Machine-learning estimates, not calculations

{"formula": "monoclinic HfO2", "case": "nearest-neighbor pair of interstitial manganese and substitutional nitrogen on the oxygen sublattice", "xc": "ML-HSE06", "remark": "shallow levels aren't counted", "(-1/-2) level measured from the valence band maximum [eV]": 4.7}
{"formula": "4H-SiC", "sg": "P63mc", "case": "substitutional O on the Si sublattice next to interstitial K", "xc": "surrogate HSE06", "remark": "shallow levels aren't counted", "depth of the +1/0 level below the CBM [eV]": 0.98}
{"formula": "monoclinic ZrO2", "case": "Sr on Zr's site next to interstitial Li", "xc": "ML-estimated HSE06", "remark": "shallow levels aren't counted", "transition level above valence band (+1/-1) [eV]": 1.16}
{"formula": "theta-Al2O3", "case": "Ag_Al-Na_Al pair", "xc": "ML-HSE06", "remark": "shallow levels aren't counted", "-3/-4 level, VBM-referenced [eV]": 3.44}
{"formula": "diamond", "case": "Cl_C-V_C pair in the +1 charge state", "xc": "ML-r2SCAN", "diffusion barrier [eV]": 6.48}
{"formula": "2H-AlN", "case": "one C atom in an interstitial position next to an interstitial K atom", "xc": "surrogate HSE06", "equilibrium binding energy at the conduction band's bottom [eV]": 1.86}
{"formula": "silicon", "case": "Cl_i-Ni_i complex", "xc": "ML-predicted HSE06", "remark": "shallow levels aren't counted", "transition level for +1/0 relative to the VBM [eV]": 1.02}
{"formula": "wurtzite GaN", "case": "Li substituting for Ga directly beside Sn substituting for Ga", "xc": "surrogate HSE06", "remark": "shallow levels aren't counted", "0/-1 ionization level above the VBM [eV]": 0.79}